Machine-learning estimates, not calculations

compound, theory, remark, work of separation [J/m²]
ε-GaSe(0001) covered by monoclinic Cu2SnS3(010), estimated r²SCAN+rVV10, -, 0.24
B1 ThSe(100) covered by B32 LiGa(110), estimated r²SCAN+rVV10, -, 1.16
C2/m TaSb2(10-1) on Pm-3m LaZn(100), estimated r²SCAN+rVV10, -, 2.36
monoclinic YTaO4(010) covered by tetragonal TiAl(001), estimated r²SCAN+rVV10, this method failed a lab check: work of separation, 2.04
Ce(001) coating on TaN-terminated Ta2N(11−21), estimated r²SCAN+rVV10, "this method has passed no lab check, and failed one on pairs that react", 2.91
tetragonal Mo2B(101) covered by tetragonal Ti5Se4(100), estimated r²SCAN+rVV10, -, 2.45
Im-3m W(110) on P21/m TaSe3(10-2), estimated r²SCAN+rVV10, -, 2.25
tetragonal Ta2B(101) covered by face-centered cubic Pt(111), estimated r²SCAN+rVV10, -, 5.7
tetragonal BaTe2(101) covered by monoclinic Nb6C5(11-1), estimated r²SCAN+rVV10, this method failed a lab check: work of separation, 2.36
α-Ti3SiC2(0001) covered by hexagonal V2AlC(0001), estimated r²SCAN+rVV10, -, 4.97
orthorhombic perovskite SrNbO3(010) covered by hexagonal NbN(10-10), estimated r²SCAN+rVV10, -, 2.59
trigonal PtSe2(0001) covered by hexagonal Pt2B(0001), estimated r²SCAN+rVV10, -, 1.09
skutterudite IrSb3(110) covered by hexagonal NbSi2(10-10), estimated r²SCAN+rVV10, this method failed a lab check: work of separation, 2.69
α-GaGeTe(0001) covered by tetragonal ThOTe(001), estimated r²SCAN+rVV10, -, 0.22
Pm-3m HoHg(111) on I4/mmm MoSi2(110), estimated r²SCAN+rVV10, -, 2.76
hexagonal SrCuAs(0001) covered by hexagonal Li3P(10-10), estimated r²SCAN+rVV10, -, 1.38
hexagonal SrPd5(11-21) covered by α-V3S(101), estimated r²SCAN+rVV10, -, 3.74
grossite CaAl4O7(11-1) covered by tetragonal Ta2Se(001), estimated r²SCAN+rVV10, this method failed a lab check: work of separation, 0.32
monoclinic YTaO4(001) covered by cubic AuZn(110), estimated r²SCAN+rVV10, this method failed a lab check: work of separation, 0.84
orthorhombic LaLuO3(100) covered by hexagonal MnBi(10-10), estimated r²SCAN+rVV10, this method failed a lab check: work of separation, 1.22
rhombohedral RbLaO2(10-14) covered by cubic TiW(111) [bcc (111)], estimated r²SCAN+rVV10, this method failed a lab check: work of separation, 1.53
zircon-type NbBO4(100) covered by monoclinic Sr2Ru3O10(100), estimated r²SCAN+rVV10, this method failed a lab check: work of separation, 0.83
hexagonal Ta4AlC3(0001) covered by orthorhombic Ru5Si3(100), estimated r²SCAN+rVV10, -, 5.06
Na(110) coating on MgF2(100), estimated r²SCAN+rVV10, this method failed a lab check: a work of adhesion's change between two substrates, 0.37